trigonal Zn<sub>2</sub>HgTl<sub>3</sub>F<sub>9</sub> (space group P-3m1, #164) | ML-hybrid DFT (HSE06) | predicted bandgap energy 4.4 eV
monoclinic RuCuFe<sub>3</sub>Al (space group C2/m, #12) | ML-DFT (r2SCAN) | Drude plasma energy ħΩ_p 3.9 eV
orthorhombic Pt<sub>2</sub>Sn<sub>2</sub>Ni<sub>2</sub>CuGd<sub>6</sub> (space group Amm2, #38) | ML-DFT (r2SCAN) | E<sub>form</sub> -0.8 eV atom⁻¹
crystalline TaZrN<sub>2</sub>–HfO<sub>2</sub> interface, with 7 interfacial O atoms per nm² | ML-DFT (r2SCAN) (remark: a learned potential made the glass) | W<sub>sep</sub> (unrelaxed) 4.5 J m-2
monoclinic GaInBa (space group Pm, #6) | ML-DFT (r2SCAN) | predicted bandgap energy 0.0 eV
trigonal ordered RbPbAs<sub>0.5</sub>P<sub>0.5</sub> (space group P3m1, #156) | ML-hybrid DFT (HSE06) | predicted bandgap energy 0.8 eV
HfBi2Mo2PtN2 (space group Pnma) | ML-DFT (r2SCAN) | G-modulus 38 GPa
trigonal ordered K<sub>0.4</sub>Li<sub>0.6</sub>UO<sub>3</sub> (space group P321, #150) | ML-hybrid DFT (HSE06) (remark: without LO-TO splitting) | highest optical phonon frequency at Γ 792 1/cm
V solute in Ni at 500 K | ML-DFT (r2SCAN) | Gibbs free energy of grain boundary segregation -0.2 eV
monoclinic Bi<sub>2</sub>O<sub>6</sub>S (space group C2/c, #15), Fe in an interstitial position (Fe<sub>i</sub>) | an ML model of the study of a defect (r²SCAN, against HSE06's band edges) (remark: further charges may be stable) | defect formation energy for a midgap Fermi level, minimized over the allowed atomic chemical potentials 2.6 eV
triclinic Ag<sub>2</sub>PO<sub>6</sub>As (space group P-1, #2), vacant P site (Va<sub>P</sub>) | ML-r²SCAN with HSE06 band edges (remark: further charges may be stable) | (+1/0) donor level above the valence band 0.5 eV
SrYAuSe3 (space group C2/m), (13-1) surface | ML-r²SCAN+rVV10 | surface energy σ 0.6 J m-2
monoclinic CaGeBr<sub>4</sub> (space group C2/m, #12) | ML-r²SCAN+rVV10 | electron effective mass m* 0.5 m_0
cubic HfN (100)/orthorhombic SiSe<sub>2</sub> (010) stack | ML-r²SCAN+rVV10 (remark: this method failed a lab check) | W<sub>sep</sub> 1.1 J m-2
triclinic Ga<sub>9</sub>SnTeIr<sub>3</sub>Ru (space group P-1, #2) | ML-DFT (r2SCAN) | predicted bandgap energy 0.0 eV
Ru3O5F3 (space group Cc), (110) surface, from the bulk band edges | ML-r²SCAN+U | IP 6.9 eV